Surrogate-model predictions for materials that may not exist (not first-principles results):

[ML-r²SCAN] Sr3In2Sn in Cm: cohesive energy including spin-orbit coupling = 2.77 eV atom⁻¹
[ML-r²SCAN] Bi7Cu4S12 in C2/m: cohesive energy including spin-orbit coupling = 2.99 eV atom⁻¹
[ML-r²SCAN] Ba2Ag3In in Cm: cohesive energy including spin-orbit coupling = 2.88 eV atom⁻¹
[ML-r2SCAN+rVV10] Ba2AcZrPd2 in P-1: cohesive energy including spin-orbit coupling = 4.14 eV atom⁻¹
[ML-r²SCAN] Sr21Ca3Sn4Pd4 in P2/m: cohesive energy including spin-orbit coupling = 2.68 eV atom⁻¹
[ML-r²SCAN] Ca3Si14Ni15Sn2 in P3m1: cohesive energy including spin-orbit coupling = 4.83 eV atom⁻¹
[ML-r2SCAN+rVV10] Ag6SnBr8 in R-3: cohesive energy including spin-orbit coupling = 2.68 eV atom⁻¹
[ML-r²SCAN] RaSr6Mg3Mo4O22 in P-1: cohesive energy including spin-orbit coupling = 5.70 eV atom⁻¹
[ML-r²SCAN] Ge2PtAg2 in R-3m: cohesive energy including spin-orbit coupling = 3.72 eV atom⁻¹
[ML-r²SCAN] NiGaPt2 in R3m: cohesive energy including spin-orbit coupling = 4.79 eV atom⁻¹
[ML-r²SCAN] V5Sc7 in Cmmm: cohesive energy including spin-orbit coupling = 4.22 eV atom⁻¹
[ML-r2SCAN+rVV10] Ti3Se4 in C2/m: cohesive energy including spin-orbit coupling = 4.92 eV atom⁻¹
[ML-r2SCAN+rVV10] MgSn2 in Cmcm: cohesive energy including spin-orbit coupling = 2.72 eV atom⁻¹
[ML-r²SCAN] Au3Bi2Sn2 in C2/m: cohesive energy including spin-orbit coupling = 2.96 eV atom⁻¹
[ML-r²SCAN] Y5P3Se in P63/mcm: cohesive energy including spin-orbit coupling = 5.36 eV atom⁻¹
[ML-r²SCAN] Ta2ThCo9 in R-3m: cohesive energy including spin-orbit coupling = 5.23 eV atom⁻¹
[ML-r²SCAN] Hf2NiIr in P21/m: cohesive energy including spin-orbit coupling = 6.55 eV atom⁻¹
[ML-r²SCAN] Ba2MgIr4As3 in P-4m2: cohesive energy including spin-orbit coupling = 4.57 eV atom⁻¹
[ML-r²SCAN] Sc9InSn4Rh4Au5 in P-3m1: cohesive energy including spin-orbit coupling = 4.76 eV atom⁻¹
[ML-r²SCAN] La6Au2C in P21/c: cohesive energy including spin-orbit coupling = 4.71 eV atom⁻¹
[ML-r2SCAN+rVV10] Ba2Ca2Se2O in I4/mmm: cohesive energy including spin-orbit coupling = 4.65 eV atom⁻¹
[ML-r²SCAN] Co3Sn4 in I4/mmm: cohesive energy including spin-orbit coupling = 3.60 eV atom⁻¹
[ML-r²SCAN] Ti2Ni2GeSb in P21/c: cohesive energy including spin-orbit coupling = 4.71 eV atom⁻¹
[ML-r2SCAN+rVV10] Zn2Se3I4O9 in P63: cohesive energy including spin-orbit coupling = 2.98 eV atom⁻¹
[ML-r2SCAN+rVV10] La6RuP2Te3 in C2/m: cohesive energy including spin-orbit coupling = 5.39 eV atom⁻¹
[ML-r²SCAN] Hf4Ir7Ga6 in Im-3m: cohesive energy including spin-orbit coupling = 5.86 eV atom⁻¹
[ML-r2SCAN+rVV10] CeGe3Te4 in Pm: cohesive energy including spin-orbit coupling = 3.60 eV atom⁻¹
[ML-r²SCAN] La3In2GaNi6 in Imm2: cohesive energy including spin-orbit coupling = 4.24 eV atom⁻¹
[ML-r²SCAN] Mg5PdIn2 in I4/mmm: cohesive energy including spin-orbit coupling = 2.41 eV atom⁻¹
[ML-r²SCAN] Tc3Co in R-3m: cohesive energy including spin-orbit coupling = 5.72 eV atom⁻¹
[ML-r²SCAN] Ta7C2Bi3 in Cmmm: cohesive energy including spin-orbit coupling = 6.17 eV atom⁻¹
[ML-r²SCAN] Sc15Ta2Fe3Au14 in P42/mmc: cohesive energy including spin-orbit coupling = 4.74 eV atom⁻¹